Values estimated by a neural network for possibly hypothetical materials (not simulated directly):

[ML-r²SCAN] Hf3ZnN(041) slab (space group Cmcm): electron work function = 3.78 eV
[ML-r²SCAN] YMg8Cu4 (space group I4/mmm), (110) surface: electron work function = 3.54 eV